Values estimated by a neural network for real and hypothetical materials (not first-principles results)

Calculations on Ba₂PtNi₅ (space group Cmcm) with ML-r2SCAN meta-GGA yield an interband ε_2 at 1 eV of 31.9.

Calculations on TiMo₄Sc₅ (space group P4/mmm) with ML-r2SCAN meta-GGA yield a cohesive energy of 4.76 eV per atom.

Calculations on C₁₂H₁₃NO₃V (space group P2₁) with ML-HSE06 hybrid DFT yield a predicted minimum direct band gap of 3.68 eV.

Calculations on Sc₁₀In₆Pd₇Ru₃ (space group I4/mmm) with ML-r2SCAN meta-GGA yield a DOS at E_F with SOC of 0.411 per eV per atom.